Estimated by a model fitted to DFT

estimated r2SCAN gives mobile interstitial W, q = +4 in Y2O3 (bixbyite) a rate-limiting migration barrier of 2.01 eV. surrogate r2SCAN predicts that Sb_Ti + V_Ti complex in TiSi2 (space group Fddd) (C54) has a diffusion barrier of 4.1 eV.